Surrogate-model predictions

P63/mmc Tc(0001) on P6/mmm ThIr5(0001)
functional: ML-r2SCAN+rVV10
work of separation: 5.7 J/m²

V$_2$AlC (0001) covered by HfIr$_3$ (111)
functional: ML-r2SCAN+rVV10
work of separation: 6.59 J/m²

SnS (100) covered by InPO$_4$ (001)
functional: ML-r2SCAN+rVV10
work of separation: 0.79 J/m²

K$_2$Pt (110) covered by monoclinic MoO$_2$ (10-1)
functional: ML-r2SCAN+rVV10
remark: this method failed a lab check: work of separation
work of separation: 0.95 J/m²

Si (100) covered by ZrSe$_3$ (001)
functional: ML-r2SCAN+rVV10
work of separation: 0.85 J/m²

InGaAs$_2$ (001) [zincblende (100)] covered by RbO (001)
functional: ML-r2SCAN+rVV10
work of separation: 0.41 J/m²

Mo$_3$Te$_4$ (01-12) covered by TmAu (110)
functional: ML-r2SCAN+rVV10
work of separation: 1.65 J/m²

OsAl$_2$ (001) covered by YB$_2$ (10-11)
functional: ML-r2SCAN+rVV10
remark: this method failed a lab check: work of separation
work of separation: 2.52 J/m²

tetragonal PbTiO$_3$ (100) covered by Au$_2$O$_3$ (100)
functional: ML-r2SCAN+rVV10
work of separation: 1.14 J/m²

ZnAl$_2$Se$_4$ (001) covered by TlCl (100)
functional: ML-r2SCAN+rVV10
work of separation: 0.61 J/m²

Ta (110) covered by Hf$_5$Si$_3$ (10-11)
functional: ML-r2SCAN+rVV10
work of separation: 3.93 J/m²

Pd$_2$B (010) covered by TiAl$_3$ (101)
functional: ML-r2SCAN+rVV10
work of separation: 3.66 J/m²